Task: estimate the ML-r2SCAN meta-GGA result for Pt7Ni5 (space group Pm, No. 6).
Answer: localized surface plasmon resonance quality factor −ε_1/ε_2 at 633 nm 0.67